Machine-learning estimates, not calculations

Sr(0001) deposited on Cu2ZnSiS4(010)
functional: ML-estimated r2SCAN+rVV10
remark: this method failed a lab check: work of separation
W_sep: 0.9 J m⁻²